Approximate values: calculated results with some random noise added.

If approximate HSE06 is used for the (Ge<sub>Si</sub>–Sc<sub>Si</sub>) defect complex in 4H-SiC, the resulting transition level above valence band (0/-1) is 0.72 eV.
Q: What is the approximate HSE06+SOC hole barrier from the first layer into the second for the GaAsP (P content 6.25%)/gallium phosphide heterojunction on AlAs<sub>0.6875</sub>P<sub>0.3125</sub>(001)? A: about 0.23 eV.
In approximate HSE06+SOC, the electron barrier from the first layer into the second associated with the In<sub>0.125</sub>Ga<sub>0.875</sub>As<sub>0.375</sub>P<sub>0.625</sub>/AlGaP (Al content 31.25%) heterojunction on In<sub>0.0625</sub>Al<sub>0.9375</sub>P(110) is about -0.08 eV.
Here the segregation energy (from the interior of Ge) for B substituting for Ge or Si at the Ge/Si(001) heterointerface (1.69×10¹⁴ per cm²) is given by approximate HSE06 as 0.09 eV.
Entry for the scandium trialuminide (100)/rhombohedral germanium telluride (11-20) interface (remark: this method failed a lab check: a barrier's change between two metals on one substrate): approximate r²SCAN+rVV10 with HSE06 band edges electron barrier = 0.2 eV.
We report the approximate HSE06 binding energy (positive if they attract) (Fermi level at mid-gap) for the (As<sub>Ga</sub>–Sn<sub>Ga</sub>) defect complex in ZB GaAs as 0.02 eV.
This section concerns S on O's site next to a vacancy of Zn in wurtzite ZnO (P63mc) (remark: S_O–v_Zn can rearrange into a lower defect), whose transition level above valence band (+1/0) in approximate PBE0 is about 1.2 eV.
Turning to monolayer h-BN on Ta2Se, the approximate r²SCAN+rVV10 unrelaxed work of separation amounts to 0.6 J/m².
Using approximate HSE06+SOC, we find that the electron barrier from the first layer into the second for InP/In0.3125Ga0.6875As on InP(001) is about -0.47 eV.
The table lists the approximate r²SCAN+rVV10 with HSE06 band edges valence offset (film less substrate) for niobium iron antimonide (110)/RbDyO<sub>2</sub>(0001) (remark: 4f levels left out) as about 0.1 eV.
We consider monolayer tin diselenide stacked on monolayer bismuth telluroiodide, for which the approximate r²SCAN+rVV10 with HSE06 band edges electron barrier from the lower sheet into the upper is 0.4 eV.
If approximate HSE06+SOC is used for InAs0.5P0.3125Sb0.1875/InAs on InAs(001), the resulting hole barrier from the first layer into the second is about 0.2 eV.
Method: approximate r²SCAN (VASP, relaxed, k points: 3); property: segregation energy from the bulk; structure: the P impurity occupying Si site 3 in layer 5 of an amorphous Ti<sub>0.50</sub>(Si,Ge)0.50 contact to Si<sub>0.5</sub>Ge<sub>0.5</sub> (1 Ge and 3 Si neighbors, wide sample 3); value: about -0.9 eV.
